Estimates, from a fitted model

Each compound, then its ML-estimated bandgap [eV]
Nd4Se3Br6, 2.75
monoclinic Li3Al4V2O8F9 (P2_1/m), 3.78
LiAlGe5O12, 5.49
AsMgNaO4, 5.37
Cd0.997Yb0.003O, 2.42
monoclinic Cs2Hg3Br8 (Cm), 3.06
Pb2.95In0.05Se4, 0.61
AlP0.53Sb0.47, 1.82
CsCu4.8Ag0.2Se3, 1.12
La0.5Dy0.5MnO3, 1.15
HYS2, 3.25
ZnCa0.7Ba0.3O2, 4.03
K2InAg7S6, 1.67
CH6NGe0.5Sn0.5I3, 1.30
Cs2Ti0.92Te0.08Cl6, 2.32
NaAl0.83Ga0.17Se2, 3.21
CsSn0.95Sm0.05I2Br, 1.39
Pr0.01Sm1.99S3, 2.63
Zn0.5Cu0.5CrO2, 2.81
Bi2Te1.8S0.2Se, 0.28
BaTb2CuSe4, 1.69
monoclinic K0.8Na0.2ErCl4 (P2/c), 6.41
Pb0.97Sr0.03O, 2.35
Zn5Te3Pt3Se5, 0.91
ZnCd2S3, 2.72
Nd2MnIrO6, 0.56
RbLiEuNbO5, 3.38
CaZrO0.25S2.75, 2.27
F14La3Mn2Nb2Sb3, 1.49
RbZn2BCl1.6F0.4O3, 6.23
AlGa0.75Y0.25O3, 6.26
Cd3Bi3S2Cl11, 3.05